The (010) surface plane of Ba4AsPO (Cmcm) was studied in ML-r²SCAN, where its azimuthally averaged tensile surface stress equals 0.74 N/m. Within ML-r2SCAN+rVV10 shifted to the HSE06 gap, ordered Cs0.25Rb0.5Na0.25I (P2/m) is found to have a coefficient of direct absorption for 589 nm light of 0.0 per μm. Ba6LaYRuRhO12 (P3) was studied in ML-r2SCAN+U, where its specific heat at constant volume at 298 K equals 0.330 kJ/(kg K). Hf2Mg3In2Ru4 intermetallic (Fmmm) was studied in ML-r²SCAN, where its lowest unscreened intraband plasma energy over electric-field directions equals 2.15 eV.